Estimates for ideal, clean interfaces

Ti(0001)/Ti<sub>5</sub>Si<sub>3</sub>(10−10) stack by estimated r2SCAN+rVV10 (remark: this method has passed no lab check, and failed one on pairs that react) -> ideal work of separation 4.32 J/m²